Neural-network predictions (not simulated directly):

Ca3AlS4Br (Pnma), at 300 K by ML-r²SCAN+rVV10 => lattice contribution to thermal conductivity in the isotopically pure limit 1.3 W m⁻¹ K⁻¹
W$_{2}$Te$_{3}$ (P$\bar{1}$), $\mathrm{Te_{i}}$ diffusion, path: the easiest by ML-r²SCAN on a learned potential's paths => E$_{m}$ 0.4 eV
interface between largely disordered SrZr and ZrO$_{2}$, with 7 interfacial O atoms per nm² by ML-DFT (r2SCAN) (remark: a learned potential made the glass) => unrelaxed W$_{sep}$ 3.6 J/m²
Cr(110) on TaB(111) (CrB structure) by ML-r²SCAN+rVV10 (remark: this method failed a lab check) => interfacial work of separation 4.6 J/m²
As (Im-3m), dilute Sr solute by ML-DFT (r2SCAN) => solution energy referenced to the solute's elemental chemical potential -1.3 eV
Os(0001) on VB(101) (CrB structure) by ML-r²SCAN+rVV10 (remark: this method failed a lab check) => interfacial work of separation 5.2 J/m²
amorphous Sn$_{74}$Zr$_{13}$Te$_{13}$ by ML-r²SCAN+rVV10 (remark: a learned potential made the glass) => energy of formation from the elements 0.0 eV atom⁻¹
amorphous As29Sb8Se47Te16 by ML-r²SCAN+D3 (remark: a learned potential made the glass) => estimated band gap excluding tail states 1.4 eV